Properties predicted by machine learning for materials that may not exist (not first-principles results)

ML-r2SCANh gives orthorhombic Li2TaNbSe4 (Pbca) an ε_∞ of 11. ML-r2SCAN+U gives monoclinic BaMnSbMoO8 (P21/c) an electron effective mass of 6 m0.